Machine-learning estimates, not calculations

crystal; functional; remark; work of separation [J/m²]
PtGe2(010) covered by AuSn4(010); ML-predicted r2SCAN+rVV10; -; 1.3
Im-3m Li(100) on Fmmm Cs2P3(100); ML-predicted r2SCAN+rVV10; this method failed a lab check: work of separation; 0.4
Fm-3m ScB12(110) on Pm-3m Ti3InN(111); ML-predicted r2SCAN+rVV10; -; 4.5
CaWO4(001) covered by SrBr2(001); ML-predicted r2SCAN+rVV10; -; 0.5
RbSmS2(10-14) covered by cubic CdS(110); ML-predicted r2SCAN+rVV10; -; 0.6
SnTe(100) covered by ZrMo2(111); ML-predicted r2SCAN+rVV10; this method failed a lab check: work of separation; 3
Ca4P2O(101) covered by Mo2GaC(0001); ML-predicted r2SCAN+rVV10; this method failed a lab check: work of separation; 2.2
SrSi6N8(110) covered by Nd(0001); ML-predicted r2SCAN+rVV10; this method failed a lab check: work of separation; 2.7
ZrNi3(0001) covered by ThTe(111); ML-predicted r2SCAN+rVV10; -; 3.5
Th(111) covered by Zr5Te6(10-10); ML-predicted r2SCAN+rVV10; -; 1.7
Imm2 Cu2SnTe3(010) on Cmcm BaPd(010); ML-predicted r2SCAN+rVV10; -; 1.5
Ce(001)/LiAlO2(100) (γ-LiAlO2 structure); ML-predicted r2SCAN+rVV10; this method failed a lab check: a work of adhesion's change between two substrates; 0.7
monoclinic HfZrO4(001) [ferroelectric hafnia (100)] covered by MgTe2(100); ML-predicted r2SCAN+rVV10; -; 0.8
Ni(111)/Al-terminated Ti2AlC(0001) (211 MAX structure); ML-predicted r2SCAN+rVV10; this method has passed no lab check, and failed one on pairs that react; 4.5
Co(0001)/Nb-terminated Nb2AlC(0001) (211 MAX structure); ML-predicted r2SCAN+rVV10; this method has passed no lab check, and failed one on pairs that react; 5.2
RbSmSe2(0001) covered by PtCoO2(0001); ML-predicted r2SCAN+rVV10; this method failed a lab check: work of separation; 1.1